Estimates, from a fitted model

# ML-estimated modulus of rigidity [gigapascals]; ML-estimated melting point [K]; ML-estimated formation energy [eV/atom]; ML-estimated Debye temperature [K]; ML-estimated room-temperature thermal conductivity [W/m·K]
NbRhBa2O6, 90 2245 -2.7 451 3.46
CoTe2O5, 23 1079 -1.2 266 1.97
Ag0.356Cu1.424Se, 18 1119 -0.17 197 0.53
GdRbSiS4, 15 1383 -1.7 228 1.13
LiZnH9O6, 17 552 -1.3 431 1.81
NaI0.99Br0.01O4, 14 631 -0.70 259 2.05
Mn5Si0.96P0.04B2 (I4/mcm, #140), 120 1723 -0.39 600 10.8
Ti3Al1.012Mn0.088C1.8 (P63/mmc, #194), 120 2342 -0.8 728 27.3